# A fitted model's guesses for known or invented materials (not simulated directly)

triclinic Mn16Pd28Pt3Au (P-1)
functional: ML-DFT (r2SCAN)
shear modulus: 61 GPa

BaZnSb2O5 (I-4c2)
functional: ML-hybrid DFT (HSE06)
ion-clamped dielectric constant: 4.02

monoclinic TiMn3Ge2O12 (P21/c)
functional: ML-r²SCAN+U
predicted band gap Eg: 1.28 eV

orthorhombic CsKS (Pnma), V(K)^×, K-rich
functional: ML-r²SCAN+rVV10
ΔEf: 2.77 eV